Values estimated by a neural network for possibly hypothetical materials.

Q: What does ML-r2SCAN give for YCuPt [P-62m]?
A: The imaginary part of the interband dielectric function at 5 eV is 7.1.

Q: What does ML-r2SCAN+rVV10 give for YbSnAs [P4/nmm]?
A: The imaginary part of the interband dielectric function at 5 eV is 9.

Task: estimate the ML-r2SCAN result for CrSc2Si2 [C2/m].
Answer: imaginary part of the interband dielectric function at 5 eV 9

Q: What does ML-r2SCAN give for Zn3Cu2Au3 [P-62m]?
A: The imaginary part of the interband dielectric function at 5 eV is 4.8.